## triclinic I₈NaSn₂Tl [P-1]
ML-r2SCAN+rVV10 results
E_form: -0.64 eV atom⁻¹

## monoclinic AgBaScTe₃ [P2₁/c]
ML-r2SCAN+rVV10 results
E_form: -1.35 eV atom⁻¹

## LiErSe2 [R-3m]
ML-r²SCAN results
E_form: -1.97 eV atom⁻¹

## cubic AlO₄V [P-43n]
ML-r2SCAN+rVV10 results
E_form: -2.83 eV atom⁻¹